Estimates for ideal, clean interfaces

ML-estimated r2SCAN+rVV10 predicts that cubic Ta(100) on tetragonal SnO2(110) (remark: this method failed a lab check: work of separation) has an ideal work of separation of 3.73 J/m^2.
ML-estimated r2SCAN+rVV10 gives hexagonal GaS(0001) on cubic C(110) an ideal work of separation of 0.32 J/m^2.